ML estimates.

1. molybdenum(110) coating on lithium carbonate (001): ML-r2SCAN+rVV10 (remark: this method failed a lab check) contact angle 149 degrees
2. tetragonal YZn₂RuB (P4/mmm): ML-r²SCAN width of hyperbolic range 0.00 eV
3. Th3Mg2Ni3In (P21/c): ML-r²SCAN least unscreened plasma energy over polarisations 2.1 eV
4. BaMnCu2 (R3m): ML-r²SCAN reflectance (650 nm) 55 %
5. EuPdGe3 (I4mm): ML-r²SCAN elastic constant (C11) 120 GPa
6. tetragonal SrLaB₁₂ (P4/mmm): ML-r²SCAN cohesive energy 6.3 eV/atom
7. tetragonal InGaAs₂ (P4̄m2), magnesium-for-gallium substitution: ML-r2SCAN+rVV10 with HSE06 band edges (remark: further charges may be stable) transition level below conduction band (0/-1) 0.7 eV
8. Na3TeSe3Cl (I4mm): ML-r2SCAN+rVV10 cohesive energy 2.9 eV/atom
9. tetragonal La₂Ag₃SnGa₄ (P4̄m2): ML-r²SCAN reflectance (650 nm) 57 %
10. RbSmSe2 (R-3m): ML-r2SCAN+rVV10 universal anisotropy index 0.7
11. zinc(0001) coating on iridium monosilicide (010): ML-r2SCAN+rVV10 spacing 2.0 Å
12. monoclinic CdPt(SbO₄)₂ (C2/m): ML-r²SCAN isochoric specific heat at 298 K 0.33 J/(g K)
13. monoclinic C₁₄H₁₄ClNO₅ (P2₁): ML-r2SCAN+rVV10 Young's modulus 15 GPa
14. tetragonal CaMgCu₂In (I4̄m2): ML-r²SCAN wavelength (dip in reflectance) 446 nm
15. cubic HgCd₃Se₄ (P4̄3m): ML-r2SCAN+rVV10 vibrational free energy (298 K) -60 meV/atom
16. tetragonal Ba₂ZrO₄ (I4/mmm), lanthanum-for-barium substitution, at the allowed chemical potentials that minimize its formation energy: ML-r2SCAN with HSE06 band edges (remark: further charges may be stable) formation energy with Fermi level at valence band top (charge +1) -3.6 eV
17. tetragonal Ba₄SiP₄ (P4₂/nmc), T/K = 300: ML-r2SCAN+rVV10 lattice thermal conductivity in 100 nm grains 1.3 W/(m K)
18. orthorhombic Ba₃MgSnN₄ (Pnna), T/K = 300: ML-r²SCAN lattice thermal conductivity 2.1 W/(m K)
19. tetragonal Cl₂CrTi (P4/mmm): ML-r²SCAN daylight through a 10 nm film 50 %
20. MgZnTe2 (R3m), Zn on Te's site: ML-HSE06 (remark: further charges may be stable) transition level below conduction band (+1/0) 1.2 eV
21. trigonal LiCoIrF₆ (P312), T/K = 300: ML-r2SCAN+U median speed (heat carriers) 2.4 km/s
22. Ba2Ge3Ga5 (P-4m2): ML-r²SCAN reflectance (dip in reflectance) 57 %
23. Ni3AuSi6 (R-3m): ML-r²SCAN mean phonon frequency 265 cm-1
24. monoclinic Rb₄Ba₅Nb₄O₁₇ (P2/c): ML-r²SCAN distance to the next conduction band 0.0 eV